- trigonal Ir3P (#147): ML-DFT (r2SCAN) mean interband ε2 from 800 to 2500 nm 50.8
- rhombohedral K3Tl3CaI8 (#166): ML-r2SCAN+rVV10 hole density of states mass 2.17 m_e
- film of Sr2Nb5O9(001) (P4/mmm) on CaTi2O4(001) (Cmcm): ML-r2SCAN+rVV10 contact potential 0.20 eV
- hexagonal ScLaPd2Pt6B2 (#191): ML-DFT (r2SCAN) Debye temperature 309 K
- monoclinic Sr3In3N5 (#15): ML-hybrid DFT (HSE06) estimated least direct gap 1.44 eV
- orthorhombic Ge5Se4SO2 (#20): ML-r2SCAN+rVV10 minimum lattice thermal conductivity 0.400 W/(m K)
- rhombohedral Ca7TeI12 (#148): ML-r2SCAN+rVV10 estimated least direct gap 3.82 eV
- rhombohedral ZnAlSbSe (#160), (11-20) surface plane, from the bulk band edges: ML-r2SCAN+rVV10 electron affinity 4.13 eV
- tetragonal BaSrSnO4 (#107): ML-DFT (r2SCAN) Debye temperature of the mean phonon frequency 519 K
- Dy2O3(110) (Ia-3)/CdSe(110) (F-43m) interface: ML-r2SCAN+rVV10 with HSE06 band edges (remark: 4f levels left out) conduction offset (film less substrate) 2.75 eV
- orthorhombic Sr2Sn (#62): ML-DFT (r2SCAN) electron polaron binding 7 meV
- Ba3La2Ag7 (R-3m): ML-DFT (r2SCAN) plasmonic quality −ε1/ε2 at 633 nm 0.55
- tetragonal Lu2Pt5Mg (#123): ML-DFT (r2SCAN) states at the Fermi level 0.184 per eV per atom
- K2BaThSe4 (P2/m): ML-r2SCAN+rVV10 hole density of states mass 1.89 m_e
- triclinic BeZnAg4Cl8 (#2): ML-r2SCAN+rVV10 hole mass (along c) 4.0 m_e
- orthorhombic Sr7La2Mg7Te7Se10 (#36): ML-r2SCAN+rVV10 vibrational free energy (298 K) -42 meV/atom